A fitted model's guesses for materials that may not exist.

formula  symmetry  functional  hole effective mass [m0]
Li2AlGaCu2O6  C2  ML-r²SCAN  2.77
C7H7BrN2O  P21  ML-r²SCAN+rVV10  6.2
Cd3Te2Se  Imm2  ML-r²SCAN+rVV10  0.54
nickel orthotellurate (Ni3TeO6)  R3  ML-r²SCAN+U  6.4
Ba4Mn3MoO12  C2/m  ML-r²SCAN+U  2.74
AuSbSO2F6  P-42m  ML-r²SCAN  8.8
HgMnS4P4Sb4  I-4  ML-r²SCAN  2.56
Tl3Bi4Au8F39  I-4  ML-r²SCAN  13.3